Surrogate-model predictions for materials that may not exist (not calculations).

When GaAs0.125P0.875/In0.25Al0.75As0.75Sb0.25 on AlAs0.25Sb0.75(001) is calculated with ML-HSE06+SOC (remark: this method failed a lab check), the hole barrier from GaAs0.125P0.875 into In0.25Al0.75As0.75Sb0.25 is 0.17 eV. When gallium antimonide/Zn0.1875Cd0.8125Se0.125Te0.875 on Ge(110) is calculated with ML-HSE06+SOC (remark: this method failed a lab check), the hole barrier from GaSb into Zn0.1875Cd0.8125Se0.125Te0.875 is 0.71 eV. When In0.875Al0.125P/InAs0.6875Sb0.3125 on InP(001) is calculated with ML-HSE06+SOC (remark: this method failed a lab check), the hole barrier from In0.875Al0.125P into InAs0.6875Sb0.3125 is -1.03 eV. When Al0.0625Ga0.9375As0.1875Sb0.8125/GaP0.125Sb0.875 on GaSb(001) is calculated with ML-HSE06+SOC (remark: this method failed a lab check), the hole barrier from Al0.0625Ga0.9375As0.1875Sb0.8125 into GaP0.125Sb0.875 is -0.03 eV. When In0.625Ga0.375As/magnesium selenide on ZnTe(001) is calculated with ML-HSE06+SOC (remark: this method failed a lab check), the hole barrier from In0.625Ga0.375As into MgSe is 1.75 eV. When In0.25Al0.75Sb/AlAs0.5625Sb0.4375 on InP(001) is calculated with ML-HSE06+SOC (remark: this method failed a lab check), the hole barrier from In0.25Al0.75Sb into AlAs0.5625Sb0.4375 is 0.74 eV. When In0.5Al0.5P/In0.75Al0.25As0.8125P0.1875 on GaAs(001) is calculated with ML-HSE06+SOC (remark: this method failed a lab check), the hole barrier from In0.5Al0.5P into In0.75Al0.25As0.8125P0.1875 is -0.78 eV. We ran ML-HSE06+SOC on Al0.875Ga0.125As/In0.875Al0.125P on ZnS0.375Te0.625(110) (remark: this method failed a lab check) and found that its hole barrier from Al0.875Ga0.125As into In0.875Al0.125P is 0.12 eV.